Estimates for ideal, clean interfaces

ML-r²SCAN+rVV10 run on hexagonal WB2(0001)/hexagonal TiB2(10-11) junction finished: work of interfacial separation = 5.2 J/m^2
ML-r²SCAN+rVV10 run on Si-ended CoSi(111) covered by Pd(111) (remark: this method has passed no lab check, and failed one on pairs that react) finished: work of separation (WoS) = 4 J/m^2
ML-r²SCAN+rVV10 run on C2/m In2Ge2O7(010) on Fm-3m TmN(100) finished: work of interfacial separation = 1.6 J/m^2
ML-r²SCAN+rVV10 run on Mo-ended Mo3Si(001) covered by Ta(110) (remark: this method has passed no lab check, and failed one on pairs that react) finished: work of separation (WoS) = 4.5 J/m^2
ML-r²SCAN+rVV10 run on D03 Fe3Si(111)/cubic GeTe(110) junction (remark: this method failed a lab check: work of separation) finished: work of interfacial separation = 1.9 J/m^2
ML-r²SCAN+rVV10 run on cubic Li2AgSb(110)/monoclinic Cu2GeSe3(010) junction finished: work of interfacial separation = 1 J/m^2
ML-r²SCAN+rVV10 run on cubic CsF(100)/tetragonal MgSiAs2(110) junction finished: work of interfacial separation = 0.5 J/m^2
ML-r²SCAN+rVV10 run on ZnWO4(010) covered by Ga(010) (remark: this method failed a lab check: a work of adhesion's change between two substrates) finished: work of separation (WoS) = 0.5 J/m^2
ML-r²SCAN+rVV10 run on Fm-3m Co2MnGa(110) on Pnma Pt2Ge3(001) finished: work of interfacial separation = 2.8 J/m^2
ML-r²SCAN+rVV10 run on trigonal SiTe2(01-11)/trigonal Sb2Te(0001) junction finished: work of interfacial separation = 0.2 J/m^2
ML-r²SCAN+rVV10 run on AgMg(110) on HfSi2(111) (C49 structure) (remark: this method has passed no lab check, and failed one on pairs that react) finished: work of separation (WoS) = 2 J/m^2
ML-r²SCAN+rVV10 run on Fm-3m Pd(100) on P6/mmm VB2(10-12) finished: work of interfacial separation = 4.6 J/m^2